Provenance: each value below was estimated by a machine-learned model emulating the named method, and none was calculated or measured. Some random noise has been added.

ML-r2SCAN predicts the segregation energy (minimum dopant energy over interface sites minus its energy within the semiconductor) for one B atom in place of a host Si atom at the Si(001) face beneath a layer of TaGe2 (remark: an idealized interface) to be -0.8 eV.
Checked the ML-r2SCAN best-site segregation energy (interface minus semiconductor interior) for the Cr3Ge/SiGe(001) heterointerface hosting a single Ni interstitial (remark: an idealized interface) and got -2.2 eV.
In this work, the interface segregation energy (lowest-energy interface site minus semiconductor bulk site) for substitutional As at the buried interface of TaC-covered Si(001) (remark: an idealized interface) at the ML-r2SCAN level is -0.9 eV.
For In on the Si sublattice at an interface site in the Ni3Sb/Si(001) stack (remark: an idealized interface), the segregation energy (best interface site versus semiconductor bulk, negative values favour pile-up) at the ML-r2SCAN level of theory is -1.3 eV.
In ML-r2SCAN, the segregation energy per atom (most stable interface position minus a position inside the semiconductor) associated with the Pt/Ge(111) heterointerface hosting an interstitial Ag atom (remark: an idealized interface) is -1.7 eV.
ML-r2SCAN puts the interface segregation energy for an interface between Mo and Si(111) containing an interstitial Mn atom (remark: an idealized interface) at -1.3 eV.
We consider Sc (hcp) on SiGe(001) with the Cu interstitial at the interface (remark: an idealized interface), for which the ML-r2SCAN dopant segregation energy (best interface site relative to the semiconductor interior, negative if the interface is preferred) is -0.84 eV.
We consider the Mo interstitial at the interface that Si(111) forms with AgZn (remark: an idealized interface), for which the ML-r2SCAN segregation energy (best interface site versus semiconductor bulk, negative values favour pile-up) is -1.15 eV.
For a system consisting of an interface between LaSi and Ge(110) containing Mg occupying one Ge site (remark: an idealized interface), the ML-r2SCAN solute segregation energy (energy with the dopant at its preferred interface site less that with it in the semiconductor) is -0.85 eV.
When the Sn_Si substitutional defect in the interfacial region of Mo/Si(001) (remark: an idealized interface) is treated with ML-r2SCAN, the bulk-to-interface segregation energy is -0.1 eV.
The entry for Ge on a host lattice site at the interface of TiPt3 (relaxed from COD 1539263) on Si(111) (remark: an idealized interface) records the ML-r2SCAN dopant segregation energy (best interface site relative to the semiconductor interior, negative if the interface is preferred) as 0.0 eV.
Question: For N on the Ge sublattice located at the Ge(111)/Zr2Rh boundary (remark: an idealized interface), what is the bulk-to-interface segregation energy in ML-r2SCAN? Answer: about -3.2 eV.
For the bulk-to-interface transfer energy (dopant energy at the best interface site minus that in the semiconductor) for an extra Cr atom between lattice sites at the junction of Na (bcc) and Ge(110) (remark: an idealized interface), the ML-r2SCAN value is -1.4 eV.
ML-r2SCAN | an extra Na atom between lattice sites at the interface of ScPt3 on Si(001) (remark: an idealized interface) | best-site segregation energy (interface minus semiconductor interior) | -1.5 eV
For N at a site normally held by Ge at the junction of Pt2Ge (Fe2P type) and Ge(111) (remark: an idealized interface), we find the ML-r2SCAN bulk-to-interface segregation energy to be -0.44 eV.
For the B_Si substitutional defect at the plane of contact between Ca and Si(110) (remark: an idealized interface), the dopant segregation energy (positive if the dopant prefers the semiconductor interior to every interface site) at the ML-r2SCAN level of theory is about -0.76 eV.
